Estimates for ideal, clean interfaces

ML-r2SCAN+rVV10 run on Li(100)/TbZn(100) interface finished: work of separation = 1.77 J/m²
ML-r2SCAN+rVV10 run on WSe2(0001)/ZrSe2(0001) interface finished: work of separation = 0.31 J/m²
ML-r2SCAN+rVV10 run on ThRh3(110)/Co2MnGa(110) interface finished: work of separation = 4.5 J/m²
ML-r2SCAN+rVV10 run on P-3m1 Ag2F(01-11) on I4/mmm HfH2(101) finished: work of separation = 2.25 J/m²
ML-r2SCAN+rVV10 run on β-W(111)/LaCu2(0001) interface finished: work of separation = 4.55 J/m²
ML-r2SCAN+rVV10 run on Ta5Ge3(110)/ScRh3(100) interface finished: work of separation = 5.46 J/m²
ML-r2SCAN+rVV10 run on CoGe(001)/Pr2O2Se(0001) interface (remark: this method failed a lab check: work of separation) finished: work of separation = 1.72 J/m²
ML-r2SCAN+rVV10 run on Sr2Ru3O10(100)/cubic C(110) interface (remark: this method failed a lab check: work of separation) finished: work of separation = 0.51 J/m²